Ba2Li2TeSeF2 (P4mm)
functional: ML-r2SCAN
largest thickness-shear coupling k²: 0.3 %

rhombohedral ScNb₃As₆O₂₄ (No. 146)
functional: ML-r2SCAN
largest thickness-shear coupling k²: 0.6 %

orthorhombic CaTeF₆ (No. 43)
functional: ML-r2SCAN
largest thickness-shear coupling k²: 8.3 %

Ca2NiGe2O7 (Pmn21)
functional: ML-r2SCAN+U and HSE06
largest thickness-shear coupling k²: 1.3 %

GdNb3(VO4)6 (R3)
functional: ML-r2SCAN
largest thickness-shear coupling k²: 1.4 %

monoclinic lithium indium aluminum sulfide Li₂InAlS₄ (No. 7)
functional: ML-r2SCAN
largest thickness-shear coupling k²: 3.7 %

cubic copper aluminum cobalt selenide CuAlCo₄Se₈ (No. 216)
functional: ML-r2SCAN and HSE06
largest thickness-shear coupling k²: 0.2 %

monoclinic Sn₂SeO₃ (No. 8)
functional: ML-r2SCAN+rVV10 and r2SCAN
largest thickness-shear coupling k²: 1.7 %

orthorhombic zirconium technetium oxide Zr₁₅TcO₃₂ (No. 36)
functional: ML-r2SCAN+U and HSE06
largest thickness-shear coupling k²: 0.7 %

orthorhombic Cs₃Dy₃Si₂SnSe₁₂ (No. 19)
functional: ML-r2SCAN+rVV10 and r2SCAN
largest thickness-shear coupling k²: 0.6 %

ZnSrGe2N4 (I-4)
functional: ML-r2SCAN
largest thickness-shear coupling k²: 9.7 %

AgAlSSe (Cc)
functional: ML-r2SCAN+rVV10 and r2SCAN
largest thickness-shear coupling k²: 5.7 %